Surrogate-model predictions

wurtzite gallium(III) nitride, defect pair of nitrogen-site selenium and gallium-site titanium / ML-estimated HSE06 / binding energy (positive if they attract) (Fermi level at the valence band's top) -0.49 eV
wurtzite aluminium nitride, defect pair of aluminum-site lithium and the aluminum vacancy / surrogate HSE06 / binding energy (positive if they attract) (Li_Al(-1) + v_Al(0) → Li_Al–v_Al(-1)) 0.69 eV
hafnium zirconate (HfZrO4) [Pc], defect pair of hafnium-site boron and hafnium-site iron, atomically ordered alloy / surrogate HSE06 / binding energy (positive if they attract) (B_Hf(-1) + Fe_Hf(-1) → B_Hf–Fe_Hf(-2)) 0.11 eV
α-quartz silicon dioxide [P3_221], defect pair of silicon-site strontium and an interstitial fluorine atom / estimated HSE06 / binding energy (positive if they attract) (Fermi level at the valence band's top) 1.49 eV
diamond cubic Si [Fd-3m], vacancy of Si next to interstitial Cr / ML-HSE06 / binding energy (positive if they attract) (Fermi level at the conduction band's bottom) 2.68 eV
3C-carborundum, defect pair of silicon-site antimony and an interstitial chromium atom / ML-predicted HSE06 / binding energy (positive if they attract) (Fermi level at the valence band's top) -1.25 eV
zincblende gallium(III) arsenide, defect pair of arsenic-site phosphorus and the arsenic vacancy / ML-estimated HSE06 / binding energy (positive if they attract) (P_As(0) + v_As(-1) → P_As–v_As(-1)) 0.17 eV
hexagonal lanthanum(III) oxide [P-3m1], defect pair of oxygen-site nitrogen and lanthanum-site phosphorus / ML-predicted HSE06 / binding energy (positive if they attract) (N_O(-1) + P_La(-3) → N_O–P_La(-4)) 0.06 eV
corundum (aluminium oxide), defect pair of an interstitial copper atom and a native oxygen interstitial / ML-HSE06 / binding energy (positive if they attract) (Cu_i(+1) + O_i(0) → Cu_i–O_i(+1)) 0.6 eV
2H-tungsten(IV) selenide, defect pair of tungsten-site germanium and tungsten-site tantalum / ML-HSE06 / binding energy (positive if they attract) (Ge_W(-2) + Ta_W(-1) → Ge_W–Ta_W(-3)) -0.92 eV